Approximate values from a learned model for possibly hypothetical materials:

## InAs/Zn0.5625Cd0.25Mg0.1875Se on InP(001)
ML-HSE06 + spin-orbit coupling results
remark: this method failed a lab check
barrier height for electrons going from InAs to Zn0.5625Cd0.25Mg0.1875Se: 0.68 eV